According to ML-r²SCAN with HSE06 band edges, zinc on the sodium site (Zn_Na) in Na6ZnCl8 [Fm-3m, cubic] (remark: further charges may be stable) has a (0/+1) thermodynamic transition level above the valence band edge of 4.44 eV.
According to ML-r²SCAN, the (001) surface of C7H8N6O2S [P-1] has a surface energy of 0.10 J/m².
According to ML-r²SCAN+rVV10 with HSE06 band edges, a Sc(0001) contact to monolayer GaS (remark: this method failed a lab check) has an n-type Schottky barrier height of 1.62 eV.
At the ML-r²SCAN+rVV10 level, KLiAgAsS4 [P-421m, tetragonal] shows a bulk modulus of 32.1 GPa.
According to ML-r²SCAN, apatite-type Sr5(PO4)3Cl has an electronic contribution to the dielectric constant of 2.79.
According to ML-r²SCAN, the ScTiNbB6 (11-20) surface [R3m, rhombohedral] has an energy of carbon adsorption with the regularized-restored SCAN (r²SCAN) functional of 1.43 eV.
At the ML-r²SCANh level, In2FeAs3O12 [P63/m] (remark: without LO-TO splitting) shows a highest-frequency Γ mode without LO–TO splitting of 976 cm-1.
According to ML-r²SCAN+rVV10, amorphous N53Al32Sr15 oxynitride with 8% N (remark: a learned potential made the glass) has a density ρ of 3.48 g/cm^3.